README: all listed values are machine-learned estimates of what the stated method would give and should not be cited as calculations or measurements. Some random noise has been added.

As for substitutional Bi at the interface of Si (001) with an overlayer of Ni₅Ga₃ (relaxed from COD 1523251) (remark: an idealized interface), the segregation energy (energy change on moving the dopant from inside the semiconductor to its most stable interface site) with surrogate r²SCAN comes out at -1.1 eV.
In the surrogate r²SCAN description of Se on the Ge sublattice at the interface that Ge (110) forms with TiSi (FeB type) (remark: an idealized interface), the interfacial dopant segregation energy is -2.7 eV.
For interstitial Mn at the interface of Cu on Si (110) (remark: an idealized interface), the solute segregation energy (energy with the dopant at its preferred interface site less that with it in the semiconductor) at the surrogate r²SCAN level of theory is about -1.4 eV.
Estimated best-site segregation energy (interface minus semiconductor interior) for an interstitial Ru atom at the plane of contact between NiP and Si (110) (remark: an idealized interface) (surrogate r²SCAN): -1.63 eV.
When B at an interstitial site located at the Si (111)/Yb₃Ge₅ boundary (remark: an idealized interface) is treated with surrogate r²SCAN, the interfacial segregation energy is about -1.32 eV.
Checked the surrogate r²SCAN segregation energy per dopant atom for the As-on-Si substitution at the interface of SiGe (110) with an overlayer of IrSi (remark: an idealized interface) and got -0.9 eV.
The surrogate r²SCAN number for the segregation energy (dopant energy at the best interface site minus that inside the semiconductor) of the Ag interstitial at the boundary between SiGe (001) and a film of La₀.₉Ga₀.₁O₁.₅ (remark: an idealized interface; a learned potential made the glass) is about -1.41 eV.
Using surrogate r²SCAN, we find that the interface segregation energy for Mg on a host lattice site at the plane of contact between Nb₃Ga and Si (111) (remark: an idealized interface) is -3.33 eV.
